Calculated results with some random noise added

approximate HSE06 gives an Y atom occupying a Zr lattice site next to a Nb atom occupying a Zr lattice site in monoclinic O$_2$Zr a (+1/0) defect level above the top of the valence band of 0.6 eV. approximate HSE06 gives a missing O atom next to a Sc atom occupying a Ce lattice site in ceria (CeO$_2$) (remark: a lower state of Sc_Ce–v_O(0) may be missing) a (+1/0) defect level above the top of the valence band of 2.65 eV. approximate HSE06 predicts that B on C's site next to vanadium (V, which isn't a vacancy) on Si's site in 4H-SiC (P63mc) (remark: at or just beyond a band edge in HSE06) has a (+1/0) defect level above the top of the valence band of -0.13 eV. approximate HSE06 gives an Y atom occupying a Hf lattice site next to a Si atom occupying a Hf lattice site in m-HfO$_2$ (remark: some electrons of Si_Hf–Y_Hf(-2) may be the host's own) a (−1/−2) defect level above the top of the valence band of 5.06 eV. approximate HSE06 predicts that N on O's site next to Y on Hf's site in HfZrO4 (Pc) (an ordered alloy) (remark: the host may rearrange around N_O–Y_Hf(+4); N_O–Y_Hf(+4) may not be converged) has a (+4/+3) defect level above the top of the valence band of 1.71 eV. approximate HSE06 predicts that a Zn atom occupying a Ga lattice site next to a S atom occupying an O lattice site in β-Ga$_2$O$_3$ (C2/m) has a (+3/+1) defect level above the top of the valence band of 1.89 eV. approximate HSE06 gives F on O's site next to N on O's site in theta-Al2O3 (C2/m) a (0/−2) defect level above the top of the valence band of 6.07 eV. approximate HSE06 predicts that Ga vacancy in zinc-blende GaAs (F-43m) (remark: v_Ga can rearrange into a lower defect) has a (−2/−3) defect level above the top of the valence band of 0.64 eV. approximate HSE06 gives a missing Sc atom next to an Al atom occupying a Sc lattice site in C-type O$_3$Sc$_2$ (remark: the host may rearrange around Al_Sc–v_Sc(+1)) a (+1/0) defect level above the top of the valence band of 1.06 eV. approximate HSE06 gives La on Zr's site next to Y on Zr's site in ZrSiO4 (I41/amd) a (−1/−2) defect level above the top of the valence band of 0.72 eV. approximate HSE06 gives a missing Hf atom next to a Ti atom occupying a Hf lattice site in tetragonal HfO$_4$Si (I4$_1$/amd) (remark: the host may rearrange around Ti_Hf–v_Hf(+1)) a (+1/0) defect level above the top of the valence band of 0.91 eV. approximate HSE06 predicts that Zr on Y's site next to Zr on Y's site in cubic Y2O3 (Ia-3) has a (+2/0) defect level above the top of the valence band of 4.82 eV. approximate HSE06 predicts that the F interstitial next to a Si atom occupying a Ga lattice site in monoclinic GaInO$_4$Zn (P2/m) (compositionally ordered alloy) (remark: Si_Ga–F_i(+2) can rearrange into a lower defect; Si_Ga–F_i can rearrange into a lower defect; the host may rearrange around Si_Ga–F_i(+2)) has a (+2/+1) defect level above the top of the valence band of 0.26 eV. approximate HSE06 gives B on Ga's site next to Ca on Ga's site in wurtzite GaN (P63mc) a (+1/0) defect level above the top of the valence band of -0.04 eV. approximate HSE06 gives the F interstitial next to a C atom occupying a Si lattice site in quartz (O$_2$Si) (P3$_2$21) (remark: C_Si–F_i(+1) can rearrange into a lower defect; C_Si–F_i(0) can rearrange into a lower defect; C_Si–F_i can rearrange into a lower defect) a (+1/0) defect level above the top of the valence band of 1.47 eV. approximate HSE06 predicts that a missing Zn atom next to a P atom occupying a Te lattice site in zincblende TeZn (remark: P_Te–v_Zn can rearrange into a lower defect) has a (−1/−2) defect level above the top of the valence band of 0.21 eV. approximate HSE06 gives Al on Si's site next to Al on Si's site in beta-Si3N4 (P63/m) a (−1/−2) defect level above the top of the valence band of 1.81 eV. approximate HSE06 predicts that Sb vacancy in zinc-blende GaSb (F-43m) (remark: v_Sb(-1) can rearrange into a lower defect; v_Sb(-2) can rearrange into a lower defect; v_Sb can rearrange into a lower defect; at or just beyond a band edge in HSE06) has a (−1/−2) defect level above the top of the valence band of 0.8 eV.